Surrogate-model predictions

{"compound": "CoGe2(110) on ZnCN2(110)", "method": "ML-r2SCAN+rVV10", "remark": "this method failed a lab check: work of separation", "ideal work of separation [J/m²]": 0.84}
{"compound": "Cu2HgSiTe4(110) on ZnTe(110)", "method": "ML-r2SCAN+rVV10", "ideal work of separation [J/m²]": 0.57}
{"compound": "Cs2PtC2(10-10) on Ta3N5(110)", "method": "ML-r2SCAN+rVV10", "ideal work of separation [J/m²]": 0.82}
{"compound": "ZrW2(111) on Ir(100)", "method": "ML-r2SCAN+rVV10", "ideal work of separation [J/m²]": 6.86}
{"compound": "Ag(100) on Cu3Al(021)", "method": "ML-r2SCAN+rVV10", "ideal work of separation [J/m²]": 2.25}
{"compound": "Lu(0001) on Ti5Te4(110)", "method": "ML-r2SCAN+rVV10", "ideal work of separation [J/m²]": 1.97}
{"compound": "P6/mmm ZrB2(10-11) on P4/mmm NbIr(101)", "method": "ML-r2SCAN+rVV10", "ideal work of separation [J/m²]": 4.42}
{"compound": "P63/mmc Ti2GaN(0001) on I41/amd MoB(001)", "method": "ML-r2SCAN+rVV10", "ideal work of separation [J/m²]": 5.44}
{"compound": "TiN(001) on CaO(110) (rock salt structure)", "method": "ML-r2SCAN+rVV10", "remark": "this method failed a lab check: a work of adhesion's change between two substrates", "ideal work of separation [J/m²]": 1.25}
{"compound": "LuNbO4(010) on K2PtS2(001)", "method": "ML-r2SCAN+rVV10", "ideal work of separation [J/m²]": 0.38}
{"compound": "Im-3m W(111) on Pnma BaCu2S2(001)", "method": "ML-r2SCAN+rVV10", "remark": "this method failed a lab check: work of separation", "ideal work of separation [J/m²]": 3.6}
{"compound": "Yb(110) on NaMgF3(001)", "method": "ML-r2SCAN+rVV10", "remark": "this method failed a lab check: work of separation", "ideal work of separation [J/m²]": 0.7}
{"compound": "La(001)/corundum-structured Ga2O3(0001) stack", "method": "ML-r2SCAN+rVV10", "remark": "this method failed a lab check: a work of adhesion's change between two substrates", "ideal work of separation [J/m²]": 2.66}
{"compound": "Pa(110) on Hf2S(0001)", "method": "ML-r2SCAN+rVV10", "ideal work of separation [J/m²]": 3.38}
{"compound": "NaF(100) on BaTiF6(11-20)", "method": "ML-r2SCAN+rVV10", "ideal work of separation [J/m²]": 0.3}
{"compound": "P-6m2 TaN(11-20) on Im-3m K(111)", "method": "ML-r2SCAN+rVV10", "ideal work of separation [J/m²]": 1.17}
{"compound": "ilmenite-type CaSnO3(01-12) on Na2O(110)", "method": "ML-r2SCAN+rVV10", "ideal work of separation [J/m²]": 1.44}
{"compound": "Os(0001)/Al2SiO5(101) stack", "method": "ML-r2SCAN+rVV10", "remark": "this method failed a lab check: a work of adhesion's change between two substrates", "ideal work of separation [J/m²]": 1.05}
{"compound": "Y4C5(010) on Y2C(0001)", "method": "ML-r2SCAN+rVV10", "ideal work of separation [J/m²]": 2.83}
{"compound": "Fm-3m ScB12(100) on I-42m NiSi3P4(100)", "method": "ML-r2SCAN+rVV10", "remark": "this method failed a lab check: work of separation", "ideal work of separation [J/m²]": 2.35}
{"compound": "P4/mmm NbIr(101) on Pm-3n Nb3Ge(111)", "method": "ML-r2SCAN+rVV10", "ideal work of separation [J/m²]": 3.95}
{"compound": "Cd(0001)/Ti-terminated TiB2(0001) stack", "method": "ML-r2SCAN+rVV10", "remark": "this method has passed no lab check, and failed one on pairs that react", "ideal work of separation [J/m²]": 3.21}
{"compound": "Nb3Ge(100) on PdGa(100)", "method": "ML-r2SCAN+rVV10", "ideal work of separation [J/m²]": 3.74}
{"compound": "R-3c LaAlO3(10-11) on Pnma BaI2(001)", "method": "ML-r2SCAN+rVV10", "ideal work of separation [J/m²]": 0.86}
{"compound": "BeO(10-10) on BaB2Se6(001)", "method": "ML-r2SCAN+rVV10", "ideal work of separation [J/m²]": 0.3}
{"compound": "Sb2Te(0001) on MgBe2N2(0001)", "method": "ML-r2SCAN+rVV10", "remark": "this method failed a lab check: work of separation", "ideal work of separation [J/m²]": 0.3}
{"compound": "TiW(111) [bcc (111)] on AlB2-type YSi2(11-20)", "method": "ML-r2SCAN+rVV10", "ideal work of separation [J/m²]": 3.46}
{"compound": "bcc W(111) on HoS(100)", "method": "ML-r2SCAN+rVV10", "ideal work of separation [J/m²]": 2.41}
{"compound": "TiSb2(101) on Rh(100)", "method": "ML-r2SCAN+rVV10", "ideal work of separation [J/m²]": 3.93}
{"compound": "Pm-3m SrTl(100) on Pnma SrRuO3(010)", "method": "ML-r2SCAN+rVV10", "ideal work of separation [J/m²]": 4.13}
{"compound": "tetragonal YSi2(001) on ZnIn2Se4(100)", "method": "ML-r2SCAN+rVV10", "remark": "this method failed a lab check: work of separation", "ideal work of separation [J/m²]": 0.71}
{"compound": "Zr(0001)/corundum-structured Ga2O3(0001) stack", "method": "ML-r2SCAN+rVV10", "remark": "this method failed a lab check: a work of adhesion's change between two substrates", "ideal work of separation [J/m²]": 2.59}